Learned estimates of DFT results for possibly hypothetical materials:

amorphous Au87La13 oxide / ML-r2SCAN with HSE06's shift (remark: a learned potential made the glass; this method failed a lab check) / predicted Tauc gap 3.11 eV
TiCrRh12O8 (Pmmm) / ML-r²SCAN / bulk modulus 244 GPa
Ce₂InC₃ (Cmmm), (010) facet / ML-r²SCAN / surface energy 0.82 J/m²
InPS₄ (C2/m), (001) facet, from the bulk band edges / ML-HSE06 / ionization potential 6.89 eV
Na6Zr12Ta3C (P4/mmm) / ML-r²SCAN / predicted band gap 0.00 eV
WN on Si(111) / ML-r²SCAN / interface energy -1.69 J/m²
melt-quenched amorphous AlScSiOx (Al:Sc:Si = 51:36:13) / ML-r2SCAN with HSE06's shift (remark: a learned potential made the glass; this method failed a lab check) / predicted Tauc gap 5.90 eV
V₅Zn (Pm) / ML-r²SCAN / plasma frequency 3.00 eV
melt-quenched amorphous TaAlYBaOx (Ta:Al:Y:Ba = 43:29:14:14) / ML-r²SCAN (remark: a learned potential made the glass) / static dielectric constant 14.5
TlTmTe₂ (R3̄m) / ML-HSE06 with spin-orbit coupling where it matters, over all directions / mean electron effective mass 0.54 electron masses
Mo₂C(110)–Rh(001) interface / ML-r2SCAN+rVV10 (remark: this method failed a lab check) / work of separation 4.96 J/m²
Li(HSeO3)2·2H2O (P21/c) / ML-HSE06 / predicted band gap 5.63 eV
PtTe₂ monolayer contacted by In(101) / ML-r2SCAN+rVV10 with HSE06 band edges (remark: this method failed a lab check) / electron barrier 0.60 eV
C₄H₄Se₂N₂ (P1̄), neutral nitrogen-site vacancy, N-rich conditions / ML-r2SCAN+rVV10 / formation energy 1.12 eV
Cmcm ZrSi2(010) on Pmmn Ag3Sn(001) / ML-r2SCAN+rVV10 (remark: this method failed a lab check) / work of separation 2.14 J/m²
Ta3Si2N (Cm) / ML-r²SCAN / predicted band gap 0.00 eV
hexagonal CaIn₂P₂(101̄2) covered by cubic HfO₂(110), fit 2 / ML-r2SCAN+rVV10 with HSE06 band edges / valence offset (film less substrate) -4.03 eV
SrCaPdGa (Amm2) / ML-r²SCAN / predicted band gap 0.00 eV
I4/mcm BaTe2(112) on P4/nmm LaCuOS(001) / ML-r2SCAN+rVV10 with HSE06 band edges / valence offset (film less substrate) 0.53 eV
ZrTi₂La (Cmcm) / ML-PBEsol / bulk modulus 68 GPa
TaAl₃/BeTe(001) metal-semiconductor junction / ML-r2SCAN with HSE06 band edges (remark: this method failed a lab check) / electron barrier 1.48 eV
BaCaAl₄O₈ (Imm2) / ML-r²SCAN (remark: without LO-TO splitting) / highest zone-center phonon frequency 908 cm⁻¹
RuIr6Zn (P4/mmm) / ML-r²SCAN / formation energy -0.03 eV per atom
Ge/AlP heterojunction, coherently strained to (001)-oriented GaAs / ML-HSE06 with spin–orbit coupling (remark: this method failed a lab check) / hole barrier from the first layer into the second 1.54 eV
melt-quenched amorphous Si-P-O-N (cation ratio Si:P = 54:46, N/(N+O) = 0.37) / ML-r2SCAN with HSE06's shift (remark: a learned potential made the glass; this method failed a lab check) / predicted Tauc gap 5.54 eV
Ca₅Ga₂Ti₃O₁₄ (C2/c) / ML-r²SCAN / mean electron effective mass 1.22 electron masses
Hg₃ZnS₄ (P4̄3m) / ML-r2SCAN and r2SCAN+rVV10 / static dielectric constant 18.4
MoSSe monolayer (S side down) contacted by PdTe₂ / ML-r2SCAN+rVV10 / unrelaxed work of separation 0.29 J/m²
C4H14B5NO11 (P-1) / ML-r2SCAN+rVV10 / formation energy -1.27 eV per atom
Ce₂Ti₂ZrO₉ (P2₁) / ML-r2SCAN+U / mean electron effective mass 3.1 electron masses
PbHfO₃/KNbO₃ heterojunction, coherently strained to (001)-oriented La₀.₅Y₀.₅ScO₃ / an ML model of a dielectric-dependent hybrid with spin–orbit coupling (remark: this method failed a lab check) / hole barrier from the first layer into the second 0.70 eV
Ti₃Pt/ZnO(0001̄) metal-semiconductor junction / ML-r²SCAN / interface energy -4.19 J/m²